Surrogate-model predictions (not simulated directly)

At the ML-r²SCAN+rVV10 level, NiBr2(0001) [R-3m] with a Bi2O2S(021) [Pnnm] overlayer (remark: this method failed a lab check) shows an interface separation energy of 0.24 J/m2.
At the ML-r²SCAN+rVV10 level, F-43m CdS(110) on P-3c1 Mg4Nb2O9(0001) (remark: this method failed a lab check) shows an interface separation energy of 0.64 J/m2.
At the ML-r²SCAN+rVV10 level, Si3N4(10-10) [P31c] with a BaPd(111) [Cmcm] overlayer (remark: this method failed a lab check) shows an interface separation energy of 2.47 J/m2.
At the ML-r²SCAN+rVV10 level, Fd-3m Pd13Te3(111) on P63mc ZnO(0001)B, fit 3 (remark: this method failed a lab check) shows an interface separation energy of 1.85 J/m2.